Learned estimates of DFT results.

formula	symmetry	functional	estimated VBM–CBM gap [eV]
BiTeI (bismuth telluride iodide)	Pmmn	ML-HSE06	1.2
Cu$_{8}$Ga$_{7}$WO$_{16}$	P1	ML-HSE06	0.4